Approximate values from a learned model for materials that may not exist:

Calculations on non-crystalline Se44S39Ge17 with ML-r2SCAN with HSE06's shift (remark: a learned potential made the glass; this method failed a lab check) yield a predicted optical band gap (Tauc) of 1.95 eV.

Calculations on GaAlSe3 [P-31m] with ML-r²SCAN yield a shear modulus of 15.8 GPa.

With ML-r2SCAN+rVV10, we obtain for the (10-11) surface of Ge4Te3Se [R3m] an ionization potential of 4.71 eV.

With ML-r²SCAN, we obtain for the Cu host with Sn solute at T = 700 K a ΔG_seg (bulk → GB) of -0.61 eV.

Calculations on Se on the Sb site in Na3SbO3 [I-43m] with ML-DD-RSH-CAM (remark: further charges may be stable) yield an acceptor level (0/-1) above Ev of 4.50 eV.

Calculations on CoLiS2 [P-3m1] with ML-r2SCAN+rVV10 (remark: without LO-TO splitting) yield a highest Γ-point phonon frequency of 401 cm^-1.

Calculations on barium bromide (100) (Pnma)/CaMgC2O6 (10-11) (R-3) with ML-r2SCAN+rVV10 with HSE06 band edges yield a barrier height for holes going from the film to the substrate of 1.02 eV.

Calculations on TiMoP3O12 [R3c] with ML-r2SCAN+U yield an electron effective mass of 6.0 m0.

Calculations on non-crystalline Si0.57Mg0.39La0.04O0.59N0.67 with ML-r2SCAN+rVV10 (remark: a learned potential made the glass) yield an energy of formation ΔEf of -2.01 eV atom⁻¹.

With ML-r2SCAN+rVV10, we obtain for Ca2Y4Te5F2 [R-3m] a bulk elastic modulus of 57 GPa.

Calculations on the neutral Al vacancy in AlLa2Te [P4/mmm] (aluminum chemical potential at its upper limit) with ML-r²SCAN yield a formation enthalpy of 0.95 eV.

With ML-r2SCAN+rVV10, we obtain for SnRb4SiS6 [Cm] a predicted energy gap of 2.82 eV.

With ML-HSE, we obtain for O vacancy in GaNbO4 [C2/m] (remark: further charges may be stable) an acceptor level (0/-1) above Ev of 4.20 eV.

With ML-r2SCAN with hybrid band edges, we obtain for the gallium nitride–a-Sc0.8Sn0.2O1.6 interface (remark: a learned potential made the glass; this method failed a lab check) a barrier height for electrons going from the semiconductor to the insulator of 0.94 eV.

Calculations on the (100) surface of Sc3V4 [P4/mnc] with ML-r²SCAN yield a WF of 3.21 eV.

Calculations on ErPt2 on ZnO(0001) with ML-r2SCAN with HSE06 band edges (remark: this method failed a lab check; 4f levels left out) yield a Schottky barrier Φn of -0.53 eV.